# Estimates from a network trained on simulations for real and hypothetical materials

We ran ML-HSE on CaSiAs2S6 (space group R-3) and found that its predicted energy band gap is 2.7 eV.

When Cu$_4$Ru$_2$I$_3$O$_9$ (space group Pmmn) is calculated with ML-r²SCAN, the predicted energy band gap is 0.0 eV.

When crystalline TaV on amorphous HfO2 with 7 O/nm² between them is calculated with ML-r²SCAN (remark: a learned potential made the glass; this method failed a lab check), the effective metal work function is 4.1 eV.

We ran ML-r2SCAN+rVV10 with HSE06 band edges on monolayer arsenene on Ti(10-11) (remark: this method failed a lab check) and found that its electron injection barrier is 1.3 eV.

We ran ML-r²SCAN on a Nb$_3$W/amorphous Al$_2$O$_3$ stack (remark: a learned potential made the glass; this method failed a lab check) and found that its effective metal work function is 3.9 eV.

When a monoclinic Bi$_2$O$_3$(010)/tetragonal La$_2$O$_2$Te(103) junction is calculated with ML-r2SCAN+rVV10 with HSE06 band edges, the VBO (Bi$_2$O$_3$ relative to La$_2$O$_2$Te) is -1.6 eV.

We ran ML-r2SCAN+rVV10 on a film of tetragonal SnO$_2$(110) on zinc-blende ZnTe(110) (remark: this method failed a lab check) and found that its W$_{sep}$ is 0.8 J/m2.

When ordered Hf$_{0.5}$Zr$_{0.5}$PdCuGa (space group P$\bar{4}$m2) is calculated with ML-r²SCAN, the formation energy per atom is -0.5 eV/atom.

When a crystalline Hf$_3$MoC$_4$/amorphous HfO$_2$ stack, with 4.5 interfacial O atoms per nm² is calculated with ML-r²SCAN (remark: a learned potential made the glass; this method failed a lab check), the effective metal work function is 3.7 eV.

When GdCuGa3 (space group I4mm) is calculated with ML-r²SCAN, the rigidity modulus is 49 GPa.

We ran ML-r²SCAN on CrFeIr4 (space group P4/mmm) and found that its K$_0$ is 288 GPa.

When KCu$_3$Cl$_6$ (space group C2/m) is calculated with ML-r²SCAN, the formation energy per atom is -1.0 eV/atom.